Machine-learning estimates, not calculations

Compound & Method & Remark & Work of separation [J/m²] \\
\hline
P63/mmc Co(10-10) on R-3m BaGeF6(01-12) & estimated r²SCAN+rVV10 & this method failed a lab check: work of separation & 0.55 \\
P63/mmc Be(0001) on P63/mmc Tc(10-10) & estimated r²SCAN+rVV10 & - & 4.29 \\
perovskite GdGaO$_{3}$(100) on top of orthorhombic LiB$_{3}$O$_{5}$(100) & estimated r²SCAN+rVV10 & - & 1.89 \\
hexagonal TiSe(10$\bar{1}$0) on top of trirutile MgSb$_{2}$O$_{6}$(100) & estimated r²SCAN+rVV10 & this method failed a lab check: work of separation & 2.15 \\
Fm-3m PaN(100) on Fd-3m ScNi2(100) & estimated r²SCAN+rVV10 & - & 3.37 \\
orthorhombic BaTiO$_{3}$(100) on top of cubic InSb(100) & estimated r²SCAN+rVV10 & - & 0.68 \\
rhombohedral RbDyS$_{2}$(0001) on top of cubic GaAs(111)A & estimated r²SCAN+rVV10 & - & 0.3 \\
hexagonal Ho(10$\bar{1}$0) on top of cubic TiRu(100) & estimated r²SCAN+rVV10 & - & 4.16 \\
Pm-3m BaSnO3(100) on Fm-3m LiCl(100) & estimated r²SCAN+rVV10 & - & 0.71 \\
Pd(001) on MgWO4(−111) (wolframite structure) & estimated r²SCAN+rVV10 & this method failed a lab check: a work of adhesion's change between two substrates & 0.94 \\
P-3m1 MgBe2N2(10-11) on I4/mcm KInTe2(110) & estimated r²SCAN+rVV10 & - & 0.38 \\
cubic ScPt(111) on top of cubic ZrRu(111) & estimated r²SCAN+rVV10 & - & 4.72 \\